Estimated by a model fitted to DFT

| Compound | Symmetry | Case | Theory | Result |
|---|---|---|---|---|
| monoclinic HfO2 | - | nearest-neighbor pair of an extra, interstitial Na atom and La substituting for Hf | estimated HSE06 | stabilization energy of the pair in La_Hf(+1) + Na_i(+1) → La_Hf–Na_i(+2) 0.07 eV |
| alpha-Al2O3 | R-3c | N substituting for O beside an In_Al substitution | estimated HSE06 | binding energy (attraction positive) for In_Al(0) + N_O(+1) → In_Al–N_O(+1) 0.3 eV |
| 4H-SiC | P63mc | As at a Si site paired with a Na_i interstitial | ML-estimated HSE06 | neutral complex dissociation energy 0.35 eV |
| wurtzite GaN | - | substitutional Mo on the Ga sublattice paired with a Cl_i interstitial | ML-estimated HSE06 | energy gain upon Mo_Ga(+1) + Cl_i(0) → Mo_Ga–Cl_i(+1) 1.04 eV |